Formula	Method	Interface dipole [eV]
cubic ZnSe (110)/rhombohedral KPrS₂ (0001)	ML-r2SCAN+rVV10	1.1
rhombohedral RbSmSe₂ (101̄4)/rhombohedral BaTiO₃ (112̄0)	ML-r2SCAN+rVV10	0.4
Fm-3m LiF(100) on C2/c Li3TaO4(001)	ML-r2SCAN+rVV10	-1.0
tetragonal NbAs (001)/hexagonal InN (101̄0)	ML-r2SCAN+rVV10	-0.3